Surrogate-model predictions

## trigonal Sc2C(0001) on monoclinic AlGa3N4(010) [wurtzite (11-20)]
estimated r²SCAN+rVV10 results
remark: this method failed a lab check: work of separation
work per unit area to separate the interface into two free surfaces: 3.08 J m-2

## cubic LaPb3(100) on orthorhombic Nb3B4(001)
estimated r²SCAN+rVV10 results
work per unit area to separate the interface into two free surfaces: 2.38 J m-2

## hexagonal La(0001) on orthorhombic Ag2GeS3(010)
estimated r²SCAN+rVV10 results
remark: this method failed a lab check: work of separation
work per unit area to separate the interface into two free surfaces: 2.73 J m-2

## cubic YIr2(110) on cubic CaO(100)
estimated r²SCAN+rVV10 results
remark: this method failed a lab check: work of separation
work per unit area to separate the interface into two free surfaces: 1.19 J m-2

## cubic LuMg(110) on cubic HfC(100)
estimated r²SCAN+rVV10 results
work per unit area to separate the interface into two free surfaces: 2.27 J m-2

## Fm-3m La(100) on Pbca HfO2(010)
estimated r²SCAN+rVV10 results
remark: this method failed a lab check: work of separation
work per unit area to separate the interface into two free surfaces: 2.56 J m-2

## hexagonal TiB2(10-12) on B2 SmRh(100)
estimated r²SCAN+rVV10 results
work per unit area to separate the interface into two free surfaces: 4.26 J m-2

## Fm-3m Al(110) on C2/m Ga2O3(100)
estimated r²SCAN+rVV10 results
remark: this method failed a lab check: work of separation
work per unit area to separate the interface into two free surfaces: 1 J m-2

## L12 ThRh3(111) on orthorhombic ZrSi(001)
estimated r²SCAN+rVV10 results
work per unit area to separate the interface into two free surfaces: 3.74 J m-2

## M-LiTa3O8(110) on orthorhombic ScAlO3(100)
estimated r²SCAN+rVV10 results
work per unit area to separate the interface into two free surfaces: 1.74 J m-2

## P63/mmc Mg(10-11) on Pnma Ca2Si(001)
estimated r²SCAN+rVV10 results
remark: this method failed a lab check: work of separation
work per unit area to separate the interface into two free surfaces: 1.08 J m-2

## fcc Cu(100) on t-HfO2(100)
estimated r²SCAN+rVV10 results
remark: this method failed a lab check: work of separation
work per unit area to separate the interface into two free surfaces: 1.15 J m-2

## hexagonal Nb2AlC(0001) on orthorhombic NiSi(001)
estimated r²SCAN+rVV10 results
work per unit area to separate the interface into two free surfaces: 4.31 J m-2

## full-Heusler Co2FeAl(111) on trigonal SrMg2Sb2(0001)
estimated r²SCAN+rVV10 results
remark: this method failed a lab check: work of separation
work per unit area to separate the interface into two free surfaces: 2.2 J m-2

## Fm-3m InTe(111) on Fd-3m LiGa(110)
estimated r²SCAN+rVV10 results
work per unit area to separate the interface into two free surfaces: 0.8 J m-2

## tetragonal Sn(101) on trigonal Co2AlSi2(11-20)
estimated r²SCAN+rVV10 results
work per unit area to separate the interface into two free surfaces: 1.88 J m-2

## cubic CaSe(100) on pyrite-type PtAs2(110)
estimated r²SCAN+rVV10 results
work per unit area to separate the interface into two free surfaces: 0.55 J m-2

## Ru(0001) deposited on ZrO2(210) (polar orthorhombic hafnia structure)
estimated r²SCAN+rVV10 results
remark: this method failed a lab check: a work of adhesion's change between two substrates
reversible work per unit area to separate the interface into two free surfaces: 1.37 J m-2

## orthorhombic Ni2Si(001) on hexagonal Sr(10-10)
estimated r²SCAN+rVV10 results
work per unit area to separate the interface into two free surfaces: 2.35 J m-2

## face-centered cubic Ni(100) on cubic InSb(110)
estimated r²SCAN+rVV10 results
remark: this method failed a lab check: work of separation
work per unit area to separate the interface into two free surfaces: 2.41 J m-2

## face-centered cubic Pt(111) on cubic CdTe(110)
estimated r²SCAN+rVV10 results
remark: this method failed a lab check: work of separation
work per unit area to separate the interface into two free surfaces: 1.58 J m-2

## hexagonal NiSb(0001) on cubic NaCl(100)
estimated r²SCAN+rVV10 results
remark: this method failed a lab check: work of separation
work per unit area to separate the interface into two free surfaces: 0.68 J m-2

## cubic ZrB12(110) on rhombohedral CaCN2(01-12)
estimated r²SCAN+rVV10 results
remark: this method failed a lab check: work of separation
work per unit area to separate the interface into two free surfaces: 1.48 J m-2

## rock-salt NiO(100) on orthorhombic Rh2S3(100)
estimated r²SCAN+rVV10 results
work per unit area to separate the interface into two free surfaces: 0.92 J m-2